compound  space group  functional  result
AlN(0001)–ZrSi interface  -  ML-r2SCAN  areal energy density of the interface 2.27 J/m2
Sc2Au5Ga3(0001) surface  R-3m  ML-r2SCAN  E_vac − EF 4.55 eV
SrLaCrSnS6  Pc  ML-r2SCAN+U  effective mass of a hole (m*h) 1.76 m₀
P-4m2 InGaP2(112) [zincblende (110)] on Cmc21 ZrGeTe4(010), fit 2  -  ML-r2SCAN+rVV10 with HSE06 band edges  valence-band edge of InGaP2 above that of ZrGeTe4 -0.49 eV